{"compound": "AlLuSe3", "space_group": "Pnma", "system": "(1 2 1) facet", "method": "an ML model of the study of adsorption in HSE06+D4 (starting from r²SCAN's structures)", "adsorption energy of hydrogen from HSE06 with the D4 dispersion correction [eV]": 0.7}
{"compound": "Al2O7Si2", "space_group": "P21/c", "system": "(0 0 1) facet", "method": "an ML model of the study of adsorption in HSE06+D4 (starting from r²SCAN's structures)", "adsorption energy of hydrogen from HSE06 with the D4 dispersion correction [eV]": 0.5}
{"compound": "BSb3Sc5", "space_group": "P63/mcm", "system": "(0001) facet", "method": "ML-r²SCAN", "CH3 adsorption energy (r2SCAN) [eV]": -0.3}
{"compound": "Ga3Mn2Si2", "space_group": "I4/mmm", "system": "(1 1 0) facet", "method": "an ML model of the study of adsorption in HSE06+D4 (starting from r²SCAN's structures)", "adsorption energy E_ads of NH3 calculated using HSE06 with the D4 dispersion correction [eV]": -0.9}
{"compound": "Ta4V2Au3C3", "space_group": "C2/c", "system": "(11-1) surface", "method": "ML-RPBE", "E_ad of N using RPBE [eV]": -1.6}
{"compound": "CsFeIrO6", "space_group": "P312", "system": "(10-11) surface", "method": "ML-RPBE", "E_ad of O using RPBE [eV]": 2.7}
{"compound": "N15Sb4Ta7Ti9", "space_group": "Pm-3m", "system": "(1 0 0) facet", "method": "ML-RPBE", "E_ad of Cl using RPBE [eV]": -1.1}
{"compound": "GdPd2GeC", "space_group": "Cmcm", "system": "(101) surface", "method": "ML-RPBE", "RPBE-calculated adsorption energy E_ads for CO [eV]": -1.1}
{"compound": "Hf6OTi", "space_group": "P-31c", "system": "(0001) facet", "method": "ML-RPBE", "E_ad of H using RPBE [eV]": -1.0}
{"compound": "Ni3SnO5", "space_group": "Pc", "system": "(001) surface", "method": "an ML model of the study of adsorption in HSE06+D4 (starting from r²SCAN's structures)", "adsorption energy E_ads of OH calculated using HSE06 with the D4 dispersion correction [eV]": 0.8}
{"compound": "Fe2Ta", "space_group": "Fd-3m", "system": "(3 1 1) facet", "method": "ML-RPBE", "RPBE-calculated adsorption energy E_ads for CO [eV]": -2.1}
{"compound": "InMo2N3", "space_group": "Cmmm", "system": "(110) surface", "method": "an ML model of the study of adsorption in HSE06+D4 (starting from r²SCAN's structures)", "adsorption energy of fluorine from HSE06 with the D4 dispersion correction [eV]": -1.1}
{"compound": "V2Ge3", "space_group": "P21/m", "system": "(10-1) surface", "method": "ML-r²SCAN", "H adsorption energy (r2SCAN) [eV]": -0.1}
{"compound": "Pd9Ir3B4", "space_group": "Pm", "system": "(11-1) surface", "method": "ML-RPBE", "RPBE-calculated adsorption energy E_ads for CO [eV]": -1.9}
{"compound": "AlNi3", "space_group": "Fm-3m", "system": "(1 1 0) facet", "method": "an ML model of the study of adsorption in HSE06+D4 (starting from r²SCAN's structures)", "adsorption energy E_ads of HCOO calculated using HSE06 with the D4 dispersion correction [eV]": -2.2}
{"compound": "BaZnSiO4", "space_group": "C2221", "system": "(010) surface", "method": "an ML model of the study of adsorption in HSE06+D4 (starting from r²SCAN's structures)", "adsorption energy E_ads of OH calculated using HSE06 with the D4 dispersion correction [eV]": 1.9}
{"compound": "Ba2MoNpO6", "space_group": "P21/c", "system": "(0 1 0) facet", "method": "ML-r²SCAN", "OH adsorption energy (r2SCAN) [eV]": -1.7}
{"compound": "Cu2GeO2Te", "space_group": "Imm2", "system": "(1 0 1) facet", "method": "ML-RPBE", "RPBE-calculated adsorption energy E_ads for CO [eV]": -0.6}
{"compound": "Fe5Zn7", "space_group": "C2/m", "system": "(3 1 -1) facet", "method": "ML-RPBE", "E_ad of O using RPBE [eV]": -0.4}
{"compound": "CrTi2VN4", "space_group": "I-4m2", "system": "(213) surface", "method": "ML-r²SCAN", "N adsorption energy (r2SCAN) [eV]": 0.2}
{"compound": "Er2V2F7", "space_group": "Fd-3m", "system": "(111) surface", "method": "ML-RPBE", "E_ad of N using RPBE [eV]": -1.0}
{"compound": "ZrCr3", "space_group": "P63/mmc", "system": "(10-10) surface", "method": "an ML model of the study of adsorption in HSE06 (starting from r²SCAN's structures)", "HSE06 ΔE_ads(H) [eV]": -1.0}
{"compound": "FeMn2Si2", "space_group": "C2/m", "system": "(2 0 -1) facet", "method": "ML-RPBE", "E_ad of H using RPBE [eV]": -0.2}
{"compound": "GaInRh", "space_group": "Cmcm", "system": "(1 1 0) facet", "method": "an ML model of the study of adsorption in HSE06 (starting from r²SCAN's structures)", "HSE06 ΔE_ads(S) [eV]": -0.9}